ML estimates for real and hypothetical materials (not simulated directly).

- cubic NaCl (110) on a cubic PbTiO3 (100) substrate, coincidence cell 2: ML-r2SCAN+rVV10 (remark: this method failed a lab check) work of separation 0.70 J/m²
- NaLi2NpCl8 (No. 2): ML-HSE06 hybrid DFT predicted band gap 2.09 eV